crystal, method, remark, ρ [g/cc]
glassy Fe0.63Si0.19B0.08P0.1, ML-r²SCAN, a learned potential made the glass, 6.56